# ML estimates for real and hypothetical materials

NdHoNi2Ag2 (P-62m)
functional: ML-r2SCAN
B/G: 2.98

Ca4CuAl3 (Pmm2)
functional: ML-r2SCAN
B/G: 1.81

Sr2Ca2GaGeRh4 (Cmmm)
functional: ML-r2SCAN
B/G: 2.46

Mg8Pd2Au (Cc)
functional: ML-r2SCAN
B/G: 2.62